{"compound": "MnAs₂S₆", "space_group": "No. 146", "method": "ML-r²SCAN+rVV10", "hole effective mass m_h* [m0]": 1.70}
{"compound": "Ge₂TeSe₂", "space_group": "No. 9", "method": "ML-r²SCAN+rVV10", "hole effective mass m_h* [m0]": 1.35}
{"compound": "RbOH", "space_group": "No. 11", "method": "ML-r²SCAN+rVV10", "hole effective mass m_h* [m0]": 3.6}
{"compound": "BiNdO₃", "space_group": "No. 14", "method": "ML-r²SCAN", "hole effective mass m_h* [m0]": 2.36}
{"compound": "Cu₂O₄N₂H₄SI₂", "space_group": "No. 2", "method": "ML-r²SCAN+rVV10", "hole effective mass m_h* [m0]": 4.0}
{"compound": "ScCaCsCl₆", "space_group": "No. 163", "method": "ML-r²SCAN+rVV10", "hole effective mass m_h* [m0]": 9.0}
{"compound": "Nb₂Sr₄O₉", "space_group": "No. 2", "method": "ML-r²SCAN", "hole effective mass m_h* [m0]": 11.3}
{"compound": "ScSmSeS₂", "space_group": "No. 33", "method": "ML-r²SCAN+rVV10", "hole effective mass m_h* [m0]": 0.67}
{"compound": "TlFrBr₂", "space_group": "No. 166", "method": "ML-r²SCAN+rVV10", "hole effective mass m_h* [m0]": 1.82}
{"compound": "Sn₃MnLi₂O₈", "space_group": "No. 166", "method": "ML-r²SCAN+U", "hole effective mass m_h* [m0]": 10.9}
{"compound": "MoInO₄", "space_group": "No. 15", "method": "ML-r²SCAN+U", "hole effective mass m_h* [m0]": 3.9}
{"compound": "In₅AuSe₈", "space_group": "No. 111", "method": "ML-r²SCAN+rVV10", "hole effective mass m_h* [m0]": 1.12}
{"compound": "BiI₃", "space_group": "No. 63", "method": "ML-r²SCAN+rVV10", "hole effective mass m_h* [m0]": 1.26}
{"compound": "GdLi₃As₂", "space_group": "No. 164", "method": "ML-r²SCAN", "hole effective mass m_h* [m0]": 0.34}
{"compound": "Cu₃Er₂TlS₅", "space_group": "No. 63", "method": "ML-r²SCAN+rVV10", "hole effective mass m_h* [m0]": 1.25}
{"compound": "BeBON", "space_group": "No. 187", "method": "ML-r²SCAN+rVV10", "hole effective mass m_h* [m0]": 1.03}
{"compound": "Fe₂Mn₃Rb₄Br₆F₈", "space_group": "No. 14", "method": "ML-r²SCAN+U+rVV10", "hole effective mass m_h* [m0]": 21.6}
{"compound": "Rb2ZrH6", "space_group": "Ama2", "method": "ML-r²SCAN", "hole effective mass m_h* [m0]": 2.06}
{"compound": "Au₂NiF₈", "space_group": "No. 5", "method": "ML-r²SCAN+U", "hole effective mass m_h* [m0]": 8.0}
{"compound": "CdLu₂Te₄", "space_group": "No. 227", "method": "ML-r²SCAN", "hole effective mass m_h* [m0]": 0.53}
{"compound": "ThBPO₃N₂", "space_group": "No. 14", "method": "ML-r²SCAN", "hole effective mass m_h* [m0]": 1.90}
{"compound": "InSi₆O₂₀P₄", "space_group": "No. 12", "method": "ML-r²SCAN", "hole effective mass m_h* [m0]": 11.3}
{"compound": "Y4Mo4O11", "space_group": "Pbam", "method": "ML-r²SCAN+U", "hole effective mass m_h* [m0]": 5.3}
{"compound": "Ag₂BaSiS₄", "space_group": "No. 23", "method": "ML-r²SCAN+rVV10", "hole effective mass m_h* [m0]": 0.49}
{"compound": "In₂SrI₄", "space_group": "No. 12", "method": "ML-r²SCAN+rVV10", "hole effective mass m_h* [m0]": 1.03}
{"compound": "thorutite (Ti₂ThO₆)", "method": "ML-r²SCAN", "hole effective mass m_h* [m0]": 1.94}
{"compound": "SnAg₄Ge₃P₄H₁₂I₈Cl₄", "space_group": "No. 1", "system": "carriers: holes", "method": "ML-HSE06 with spin-orbit coupling where it matters, averaged at 300 K, over all directions", "⟨m_h*⟩ (HSE06) [m0]": 0.48}
{"compound": "NpBiBa₂O₆", "space_group": "No. 225", "method": "ML-r²SCAN", "hole effective mass m_h* [m0]": 2.71}
{"compound": "Ni₂Ce₂Na₂Se₂S₇", "space_group": "No. 15", "method": "ML-r²SCAN+rVV10", "hole effective mass m_h* [m0]": 4.7}
{"compound": "TlYF6", "space_group": "R-3", "method": "ML-r²SCAN", "hole effective mass m_h* [m0]": 6.4}
{"compound": "V(B4O4)(OH)·3H2O", "space_group": "P-1", "method": "ML-r²SCAN+U+rVV10", "hole effective mass m_h* [m0]": 17.3}
{"compound": "PuYTl₂S₄", "space_group": "No. 10", "method": "ML-r²SCAN+rVV10", "hole effective mass m_h* [m0]": 2.15}